Ba0.5Sr0.5TiO3/Ba0.5Pb0.5Hf0.5Ti0.5O3 on SrTiO3(001) was studied in an ML model of a dielectric-dependent hybrid + spin-orbit coupling (remark: this method failed a lab check), where its hole barrier from the first layer into the second equals -0.47 eV.